Approximate values from a learned model for materials that may not exist (not calculations):

At the ML-DFT (r2SCAN) level, the (0001) face of ScCu3Ga2 (space group P6_3/mmc) shows a vacuum work function of 4.20 eV.

According to ML-r²SCAN+rVV10, the Cd(10-10)/single-layer SnS2 contact has a rigid work of separation of 0.50 J m⁻².

According to ML-r²SCAN with HSE06 band edges, the S vacancy in CaAgBiS3 (space group P2_1/m) (Δμ at the growth limit of lowest defect ΔH_f) (remark: further charges may be stable) has a ΔH_f (E_F = E_VBM + E_g/2) of 1.52 eV.

At the ML-r²SCAN with HSE06 band edges level, interstitial C in RuC4O4I2 (space group C2/c) (Δμ at the growth limit of lowest defect ΔH_f) (remark: further charges may be stable) shows a ΔH_f (E_F = E_VBM + E_g/2) of 3.76 eV.

At the ML-r²SCAN+rVV10 level, non-crystalline (BaO)0.58(HfO2)0.19(ZrO2)0.12(SiO2)0.11 (remark: a learned potential made the glass) shows a Young's modulus E of 56 GPa.

According to ML-r²SCAN+D3, non-crystalline Sb34Se66 (remark: a learned potential made the glass) has an energy of formation per atom of -0.14 eV per atom.

At the ML-r²SCAN with hybrid band edges level, amorphous B0.5Zr0.5O1.07N0.46 on monolayer MoSe2 (remark: a learned potential made the glass; this method failed a lab check) shows an electron injection barrier of 1.36 eV.

At the ML-DFT (r2SCAN) level, LiAlZrO4 (space group P213) shows a conduction-band effective mass of 2.44 m_e.